Properties predicted by machine learning for real and hypothetical materials

formula  symmetry  functional  lightness (L*)
Y2PdGa2  P4/mbm  ML-DFT (r2SCAN)  75